Machine-learning estimates, not calculations

{"compound": "Cu (111)/ZrC (110)", "method": "surrogate r²SCAN+rVV10", "remark": "this method has passed no lab check, and failed one on pairs that react", "work of separation W_sep [J/m^2]": 3.37}
{"compound": "body-centered cubic Li (100)/orthorhombic Cr3C2 (001) junction", "method": "surrogate r²SCAN+rVV10", "work of separation W_sep [J/m^2]": 1.99}
{"compound": "L12-ordered CuAu3 (111)/tetragonal Ta2Ni (211) junction", "method": "surrogate r²SCAN+rVV10", "work of separation W_sep [J/m^2]": 4.11}
{"compound": "hexagonal TaS2 (0001)/trigonal CuScS2 (11-20) junction", "method": "surrogate r²SCAN+rVV10", "remark": "this method failed a lab check: work of separation", "work of separation W_sep [J/m^2]": 0.55}
{"compound": "cubic TiIr3 (110)/CaF2-type NiSi2 (110) junction", "method": "surrogate r²SCAN+rVV10", "work of separation W_sep [J/m^2]": 4.83}
{"compound": "orthorhombic CaBr2 (110)/rhombohedral RbNdSe2 (10-14) junction", "method": "surrogate r²SCAN+rVV10", "work of separation W_sep [J/m^2]": 0.52}
{"compound": "tetragonal MnIr (110)/tetragonal LaOBr (001) junction", "method": "surrogate r²SCAN+rVV10", "remark": "this method failed a lab check: work of separation", "work of separation W_sep [J/m^2]": 0.52}
{"compound": "cubic SrTl (100)/orthorhombic CaAg (001) junction", "method": "surrogate r²SCAN+rVV10", "work of separation W_sep [J/m^2]": 1.56}